Calculated results with some random noise added

Calculations on Sr on Hf's site next to Zr on Hf's site in ferroelectric orthorhombic HfO2 with approximate HSE06 yield a binding energy of the pair in charge state 0 of -0.01 eV.